Predictions of a model fitted to DFT for possibly hypothetical materials

1. K2TiO2S (space group Cmcm): ML-r2SCAN meta-GGA energy of formation -2.37 eV per atom